1. In2HfGeTe6 (C2, monoclinic): ML-DFT-HSE06 electronic permittivity 14.0
2. GdV(AsO4)2 (C2, monoclinic): ML-DFT-HSE06 predicted band gap 3.39 eV
3. Zr2SnGePt7 (R-3): ML-DFT-r2SCAN formation energy -0.84 eV per atom
4. Rh, dilute Co solute: ML-DFT-r2SCAN heat of solution from its element 0.16 eV